Estimated by a model fitted to DFT

cassiterite (SnO$_2$), defect pair of Mn at an interstitial site and N at an interstitial site
functional: ML-hybrid DFT (HSE06)
binding energy for E$_F$ at midgap (positive if bound): 1.09 eV

indium gallium zinc oxide InGaZnO$_4$ in P2/m, defect pair of a substitutional Al impurity at the Ga site and a substitutional Cd impurity at the Ga site, an ordered alloy
functional: ML-estimated hybrid DFT (HSE06)
binding energy for $\mathrm{Al_{Ga}}$[0] + $\mathrm{Cd_{Ga}}$[1+] → ($\mathrm{Al_{Ga}}$-$\mathrm{Cd_{Ga}}$)[1+] (positive if bound): 0.08 eV

hafnium oxide HfO$_2$ in Pca2$_1$, defect pair of a substitutional Lu impurity at the Hf site and Li at an interstitial site
functional: estimated hybrid DFT (HSE06)
binding energy for $\mathrm{Lu_{Hf}}$[0] + $\mathrm{Li_{i}}$[1+] → ($\mathrm{Lu_{Hf}}$-$\mathrm{Li_{i}}$)[1+] (positive if bound): 0.14 eV

diamond (C), defect pair of S at a substitutional site and Cu at an interstitial site
functional: estimated hybrid DFT (HSE06)
binding energy for neutral pair from neutral constituents (positive if bound): 2.43 eV

zinc-blende AlAs in F-43m, C on Al's site next to Si on Al's site
functional: ML-estimated hybrid DFT (HSE06)
binding energy for $\mathrm{C_{Al}}$[1+] + $\mathrm{Si_{Al}}$[1+] → ($\mathrm{C_{Al}}$-$\mathrm{Si_{Al}}$)[2+] (positive if bound): -0.28 eV

zinc-blende SiGe in F-43m, C on Si's site next to interstitial Ni, an ordered alloy
functional: surrogate hybrid DFT (HSE06)
binding energy for $\mathrm{C_{Si}}$[0] + $\mathrm{Ni_{i}}$[0] → ($\mathrm{C_{Si}}$-$\mathrm{Ni_{i}}$)[0] (positive if bound): 0.2 eV

hexagonal GaN, defect pair of a substitutional Ge impurity at the Ga site and a substitutional Zn impurity at the Ga site
functional: ML-hybrid DFT (HSE06)
binding energy for $\mathrm{Ge_{Ga}}$[1+] + $\mathrm{Zn_{Ga}}$[1-] → ($\mathrm{Ge_{Ga}}$-$\mathrm{Zn_{Ga}}$)[0] (positive if bound): 0.52 eV

4H-SiC, defect pair of a substitutional P impurity at the C site and Mn at an interstitial site
functional: ML-hybrid DFT (HSE06)
binding energy for $\mathrm{P_{C}}$[1+] + $\mathrm{Mn_{i}}$[1-] → ($\mathrm{P_{C}}$-$\mathrm{Mn_{i}}$)[0] (positive if bound): 0.64 eV

BN in F-43m, Fe on B's site next to In on B's site
functional: ML-estimated hybrid DFT (HSE06)
binding energy for neutral pair from neutral constituents (positive if bound): 0.07 eV

CuAu-I ordered In$_{0.5}$Ga$_{0.5}$As in P$\bar{4}$m2, defect pair of a substitutional Al impurity at the Ga site and a substitutional Mg impurity at the Ga site, an ordered alloy
functional: surrogate hybrid DFT (HSE06)
binding energy for $\mathrm{Al_{Ga}}$[0] + $\mathrm{Mg_{Ga}}$[1-] → ($\mathrm{Al_{Ga}}$-$\mathrm{Mg_{Ga}}$)[1-] (positive if bound): -0.03 eV

diamond cubic Si, defect pair of Hf at a substitutional site and vanadium at an interstitial site
functional: ML-predicted hybrid DFT (HSE06)
binding energy for neutral pair from neutral constituents (positive if bound): 0.4 eV

quartz (SiO$_2$) in P3$_2$21, defect pair of a substitutional N impurity at the O site and C at an interstitial site
functional: ML-estimated hybrid DFT (HSE06)
binding energy for neutral pair from neutral constituents (positive if bound): 3.19 eV

anatase TiO$_2$ in I4$_1$/amd, defect pair of a substitutional K impurity at the Ti site and a substitutional S impurity at the O site
functional: ML-hybrid DFT (HSE06)
binding energy for $\mathrm{K_{Ti}}$[3-] + $\mathrm{S_{O}}$[0] → ($\mathrm{K_{Ti}}$-$\mathrm{S_{O}}$)[3-] (positive if bound): 0.23 eV

wurtzite ZnO, defect pair of a substitutional Ga impurity at the O site and an O vacancy
functional: estimated hybrid DFT (HSE06)
binding energy for E$_F$ at the CBM (positive if bound): 0.77 eV

zinc-blende ZnSe, defect pair of a substitutional S impurity at the Se site and H at an interstitial site
functional: surrogate hybrid DFT (HSE06)
binding energy for neutral pair from neutral constituents (positive if bound): 0.23 eV

quartz-type GeO$_2$, defect pair of a substitutional Lu impurity at the Ge site and a substitutional Na impurity at the Ge site
functional: surrogate hybrid DFT (HSE06)
binding energy for $\mathrm{Lu_{Ge}}$[1-] + $\mathrm{Na_{Ge}}$[2-] → ($\mathrm{Lu_{Ge}}$-$\mathrm{Na_{Ge}}$)[3-] (positive if bound): -0.32 eV

sapphire (Al$_2$O$_3$), defect pair of a substitutional Be impurity at the Al site and a substitutional Hf impurity at the Al site
functional: surrogate hybrid DFT (HSE06)
binding energy for $\mathrm{Be_{Al}}$[1-] + $\mathrm{Hf_{Al}}$[1-] → ($\mathrm{Be_{Al}}$-$\mathrm{Hf_{Al}}$)[2-] (positive if bound): 0.08 eV

cubic Y$_2$O$_3$, defect pair of a substitutional Be impurity at the Y site and a substitutional Mn impurity at the Y site
functional: ML-hybrid DFT (HSE06)
binding energy for $\mathrm{Be_{Y}}$[1+] + $\mathrm{Mn_{Y}}$[1+] → ($\mathrm{Be_{Y}}$-$\mathrm{Mn_{Y}}$)[2+] (positive if bound): 0.64 eV

ordered Hf$_{0.5}$Zr$_{0.5}$O$_2$ in Pc, defect pair of a substitutional Ge impurity at the Zr site and a substitutional Y impurity at the Zr site, an ordered alloy
functional: ML-predicted hybrid DFT (HSE06)
binding energy for $\mathrm{Ge_{Zr}}$[2-] + $\mathrm{Y_{Zr}}$[1-] → ($\mathrm{Ge_{Zr}}$-$\mathrm{Y_{Zr}}$)[3-] (positive if bound): -0.18 eV

monoclinic ZrO$_2$ in P2$_1$/c, defect pair of a substitutional Ba impurity at the Zr site and a substitutional W impurity at the Zr site
functional: ML-estimated hybrid DFT (HSE06)
binding energy for neutral pair from neutral constituents (positive if bound): 4.46 eV

monoclinic Ga$_2$O$_3$, defect pair of a substitutional Hf impurity at the Ga site and a substitutional Na impurity at the Ga site
functional: estimated hybrid DFT (HSE06)
binding energy for $\mathrm{Hf_{Ga}}$[1+] + $\mathrm{Na_{Ga}}$[2-] → ($\mathrm{Hf_{Ga}}$-$\mathrm{Na_{Ga}}$)[1-] (positive if bound): 1.02 eV

2H-WSe$_2$, defect pair of a substitutional Sn impurity at the W site and H at an interstitial site
functional: ML-hybrid DFT (HSE06)
binding energy for $\mathrm{Sn_{W}}$[2-] + $\mathrm{H_{i}}$[1+] → ($\mathrm{Sn_{W}}$-$\mathrm{H_{i}}$)[1-] (positive if bound): 1.12 eV

w-AlN, defect pair of a substitutional Ag impurity at the Al site and a substitutional Cl impurity at the N site
functional: surrogate hybrid DFT (HSE06)
binding energy for $\mathrm{Ag_{Al}}$[2-] + $\mathrm{Cl_{N}}$[0] → ($\mathrm{Ag_{Al}}$-$\mathrm{Cl_{N}}$)[2-] (positive if bound): 1.32 eV

zinc-blende GaAs, defect pair of a substitutional Nb impurity at the Ga site and a substitutional Sn impurity at the Ga site
functional: ML-predicted hybrid DFT (HSE06)
binding energy for E$_F$ at the CBM (positive if bound): 0.09 eV

B1 MgO, defect pair of a substitutional In impurity at the Mg site and a substitutional Se impurity at the O site
functional: surrogate hybrid DFT (HSE06)
binding energy for neutral pair from neutral constituents (positive if bound): 0.27 eV

cubic Sc$_2$O$_3$, defect pair of a substitutional Li impurity at the Sc site and an O vacancy
functional: ML-predicted hybrid DFT (HSE06)
binding energy for $\mathrm{Li_{Sc}}$[2-] + $\mathrm{V_{O}}$[0] → ($\mathrm{Li_{Sc}}$-$\mathrm{V_{O}}$)[2-] (positive if bound): 0.1 eV

cubic ZnTe, defect pair of a substitutional Be impurity at the Zn site and a substitutional Li impurity at the Zn site
functional: ML-predicted hybrid DFT (HSE06)
binding energy for neutral pair from neutral constituents (positive if bound): 0.04 eV

copper oxide Cu$_2$O in Pn$\bar{3}$m, defect pair of a substitutional Cl impurity at the O site and a substitutional N impurity at the O site
functional: ML-hybrid DFT (HSE06)
binding energy for $\mathrm{Cl_{O}}$[1-] + $\mathrm{N_{O}}$[1-] → ($\mathrm{Cl_{O}}$-$\mathrm{N_{O}}$)[2-] (positive if bound): -0.34 eV

wurtzite BeO in P6$_3$mc, defect pair of N at an interstitial site and Na at an interstitial site
functional: ML-hybrid DFT (HSE06)
binding energy for $\mathrm{N_{i}}$[1-] + $\mathrm{Na_{i}}$[1+] → ($\mathrm{N_{i}}$-$\mathrm{Na_{i}}$)[0] (positive if bound): 1.39 eV

α-Ge, defect pair of Zn at a substitutional site and Li at an interstitial site
functional: ML-estimated hybrid DFT (HSE06)
binding energy for neutral pair from neutral constituents (positive if bound): 1.46 eV